crystal	space group	functional	ρ(300 K) [μΩ cm]
K1 Te3 W3	I4/mcm, No. 140	ML-DFT-r2SCAN	108
ScHfSn	I-43m	ML-DFT-r2SCAN	82
N15 Ta5 Ti12 Zr3	P63/mcm, No. 193	ML-DFT-r2SCAN	62
Ti6V18Os3W8	P-3m1	ML-DFT-PBEsol	34.8
In3 Ni1 Pt2 Y3	P21/m, No. 11	ML-PBEsol with spin–orbit coupling	44.7
C3 P2 S10 Y15	Amm2, No. 38	ML-DFT-r2SCAN	32.5
Dy1 N3 Ti4 Zr3	C2/m, No. 12	ML-PBEsol with spin–orbit coupling	63
Ba3 Ca3 Sr1	P6/mmm, No. 191	ML-DFT-r2SCAN	85
Al45 Cr7	C2/m, No. 12	ML-PBEsol with spin–orbit coupling	75
Al20 Au6 Co2 Ga4 Na5 Pt3	P4/mmm, No. 123	ML-DFT-PBEsol	16.3
Ga1 Ni2 Rh1	P4/mmm, No. 123	ML-DFT-r2SCAN	12.4
Be6 Fe5 Ni10 Sb2 Si1	Pmmm, No. 47	ML-DFT-PBEsol	30.5